Machine-learning estimates for known or invented materials.

1. Ce3Al12SiRu6(121) (space group Pbcn, #60): ML-DFT-LDA work function 4.17 eV
2. Hf2ZrNi12Sb8As4 (space group P21/m, #11): ML-r²SCAN+rVV10 formation energy -0.39 eV/atom
3. Be2Nb3V2B6 (space group Fm-3m, #225): ML-r²SCAN, from the Fermi surface mean plasma frequency 3.62 eV
4. fcc Cu, dilute solid solution of cobalt: ML-r2SCAN meta-GGA heat of solution from its element 0.53 eV
5. a-(ZnO)0.389(In2O3)0.143(HfO2)0.229(SiO2)0.24: ML-r²SCAN with HSE06's shift (remark: a learned potential made the glass; this method failed a lab check) estimated Tauc gap 3.58 eV
6. Ga8NiRu3 (space group Cmcm, #63): ML-r2SCAN meta-GGA formation energy -0.33 eV/atom
7. InP3/AlAs(110) Schottky junction: ML-r²SCAN with HSE06 band edges (remark: this method failed a lab check) electron barrier 0.86 eV
8. Ir51Zr31Si18 metallic glass: ML-r2SCAN meta-GGA (remark: a learned potential made the glass; the modulus is about 15% above a fully relaxed glass's) Young's modulus 151 GPa